Estimates, from a fitted model

Table. ML-estimated direct band gap [eV].
In2Ga2NiSb2Se10: 1.46
Ni(SiP)3: 1.30
Al₁.₂₂Ga₀.₇₈O₃ (R3̄c): 7.39
BaMnS₂O₆: 4.73
Li3CrSn3S9: 1.92
Y₃TlInH₃S₈: 2.92
SbS: 1.16
Fe₂ZnI₈ (C2/m): 1.76
SrDyTlSe₃: 2.40
BaNa₂GePbS₅: 2.90
KCeBeCd3P4: 1.08